indium tantalate (010)/c-BN(110) junction
functional: ML-r²SCAN+rVV10
remark: this method failed a lab check
work of interfacial separation: 1.43 J m⁻²

rhombohedral barium titanate (11$\bar{2}$0)/Ca$_3$SnO(110) junction
functional: ML-r²SCAN+rVV10
remark: this method failed a lab check
work of interfacial separation: 1.15 J m⁻²